Rough figures, taken from calculations and perturbed at random

compound & case & method & transition level above valence band (0/-1) [eV] \\
\hline
wurtzite AlN & substitutional Zr on the Al sublattice & approximate HSE06 & 5.01 \\